Surrogate-model predictions

tetragonal NbAs(001) deposited on hexagonal Ta4AlC3(0001) by estimated r²SCAN+rVV10 -> work of separation 4.5 J/m²
Fm-3m NdS(100) on P63/mmc MoSe2(0001) by estimated r²SCAN+rVV10 (remark: this method failed a lab check: work of separation) -> work of separation 0.6 J/m²
Pbcm PbO(100) on P21/c Pb2O3(10-2) by estimated r²SCAN+rVV10 -> work of separation 0.4 J/m²
orthorhombic Co2Si(001) deposited on orthorhombic FeAl6(001) by estimated r²SCAN+rVV10 -> work of separation 3.8 J/m²
P-4m2 InGaAs2(100) [zincblende (110)] on P42/nmc HgI2(001) by estimated r²SCAN+rVV10 -> work of separation 0.2 J/m²
cubic RbI(100) deposited on cubic FeS2(100) by estimated r²SCAN+rVV10 -> work of separation 0.4 J/m²
fcc Al(100) deposited on cubic TaIr3(110) by estimated r²SCAN+rVV10 -> work of separation 5.5 J/m²
cubic CaS(100) deposited on orthorhombic Ca2Ge(001) by estimated r²SCAN+rVV10 -> work of separation 0.8 J/m²
cubic MgPd(110) deposited on cubic CoSi2(111) by estimated r²SCAN+rVV10 -> work of separation 2.6 J/m²
cubic BaMoO3(100) deposited on fcc Ac(100) by estimated r²SCAN+rVV10 -> work of separation 2.9 J/m²
Ni(001) on ReO3(110) (rhenium trioxide structure) by estimated r²SCAN+rVV10 (remark: this method has passed no lab check, and failed one on pairs that react) -> work of separation 1.4 J/m²
fluorite-type NiSi2(110) deposited on L12 NbIr3(111) by estimated r²SCAN+rVV10 -> work of separation 4.3 J/m²
hexagonal Ti2AlC(0001) deposited on orthorhombic LaYO3(110) by estimated r²SCAN+rVV10 (remark: this method failed a lab check: work of separation) -> work of separation 2.4 J/m²
K(110) on top of Ga-terminated Ti2GaC(0001) by estimated r²SCAN+rVV10 (remark: this method has passed no lab check, and failed one on pairs that react) -> work of separation 0.9 J/m²
monoclinic Ir4Si5(001) deposited on fcc Al(111) by estimated r²SCAN+rVV10 -> work of separation 2.7 J/m²
cubic MgAu(111) deposited on orthorhombic CaCl2(110) by estimated r²SCAN+rVV10 (remark: this method failed a lab check: work of separation) -> work of separation 0.4 J/m²
anti-ThCr2Si2-type La2BiO2(103) deposited on orthorhombic V2MoO8(010) by estimated r²SCAN+rVV10 (remark: this method failed a lab check: work of separation) -> work of separation 1.9 J/m²
P4/nmm SrHCl(001) on Pmna PdP2O6(010) by estimated r²SCAN+rVV10 -> work of separation 0.5 J/m²
Ce(001) on Al2O3(11−20) (corundum structure) by estimated r²SCAN+rVV10 (remark: this method failed a lab check: a work of adhesion's change between two substrates) -> work of separation 1.8 J/m²
rhombohedral Bi4Se3(0001) deposited on cubic AlP(111)B by estimated r²SCAN+rVV10 (remark: this method failed a lab check: work of separation) -> work of separation 0.9 J/m²
tetragonal Pd4S(100) deposited on cubic LuS(100) by estimated r²SCAN+rVV10 -> work of separation 3.1 J/m²
P-43m Cu3TaSe4(100) on Pnma LaBO3(100) by estimated r²SCAN+rVV10 -> work of separation 0.7 J/m²
orthorhombic SrRuO3(010) deposited on cubic GaAs(100) by estimated r²SCAN+rVV10 (remark: this method failed a lab check: work of separation) -> work of separation 2 J/m²
AlB2-type YSi2(11-20) deposited on cubic PtAl(111) by estimated r²SCAN+rVV10 -> work of separation 3.1 J/m²